# Surrogate-model predictions

When Pu₂AgTe₄Au (P6₃/mcm) is calculated with ML-r2SCAN, the wavelength (dip in reflectance) is 509 nm.
When VIr₄Pt₄ (R3m) is calculated with ML-r2SCAN, the wavelength (dip in reflectance) is 529 nm.